Calculated results with some random noise added

approximate HSE06 gives F on O's site next to N on O's site in HfO2 (Pca21) an Eb (positive means attraction) for F_O⁺ + N_O³⁺ → (F_O-N_O)⁴⁺ of -0.8 eV.
approximate HSE06 predicts that the Cu_i-La_Al complex in sapphire (Al2O3) (remark: La_Al–Cu_i(+4) may not be converged) has an Eb (positive means attraction) for La_Al⁺ + Cu_i³⁺ → (La_Al-Cu_i)⁴⁺ of -0.44 eV.
approximate HSE06 predicts that the V_Si-Ti_Si complex in beta-Si3N4 (remark: Ti_Si–v_Si(0) can rearrange into a lower defect; the host may rearrange around Ti_Si–v_Si(0); Ti_Si–v_Si can rearrange into a lower defect; v_Si can rearrange into a lower defect) has an Eb (positive means attraction) for Ti_Si⁰ + V_Si⁰ → (Ti_Si-V_Si)⁰ of 0.48 eV.
approximate HSE06 predicts that the Ti_Hf-Ga_Hf complex in monoclinic HfZrO4 (No. 7) (an ordered alloy) has a charge-state transition level (−/2−) under the CBM of 1.87 eV.
approximate HSE06 predicts that the Ge_Zr-Cl_O complex in monoclinic ZrO2 (No. 14) has an Eb (positive means attraction) for Cl_O⁺ + Ge_Zr⁰ → (Cl_O-Ge_Zr)⁺ of 1.27 eV.
approximate HSE06 gives the V_As-O_As complex in cubic GaAs (remark: the host may rearrange around O_As–v_As(0); O_As–v_As can rearrange into a lower defect; v_As can rearrange into a lower defect) an Eb (positive means attraction) for neutral pair from neutral constituents of 1.75 eV.
approximate HSE06 gives the F_i-Sn_In complex in monoclinic InGaZnO4 (No. 10) (an ordered alloy) (remark: Sn_In–F_i(+2) can rearrange into a lower defect; Sn_In–F_i(+1) is lower with its parts further apart; the host may rearrange around Sn_In–F_i(+1); Sn_In–F_i can rearrange into a lower defect) a charge-state transition level (2+/+) referenced to the VBM of 0.47 eV.
approximate HSE06 predicts that F on O's site next to F on O's site in α-quartz GeO2 (P3121) has a charge-state transition level (2+/0) referenced to the VBM of 2.69 eV.
approximate HSE06 gives P on Si's site next to interstitial C in diamond cubic Si (Fd-3m) an Eb (positive means attraction) for p-type limit, EF = Ev of -0.15 eV.
approximate HSE06 gives Zn on Al's site next to a vacancy of N in wurtzite AlN (P63mc) a charge-state transition level (+/0) referenced to the VBM of 1.54 eV.
approximate HSE06 predicts that interstitial Ta (Ta_i) diffusion in garnet Y3Al5O12 (q=+2, unpaired electrons: 1) (remark: By the program's test, r2SCAN's top is a crossing of two electronic states, and not a smooth saddle) has a 3D migration barrier of 1.58 eV.
approximate HSE06 gives Ca migration by the interstitial mechanism in WSe2 (P63/mmc) (bulk 2H, charge +2) (remark: r2SCAN's barrier changed by -0.26 eV from the smaller supercell to the larger, so it may not be converged in the cell's size) a 2D migration barrier in the (0 0 1) plane of 1.79 eV.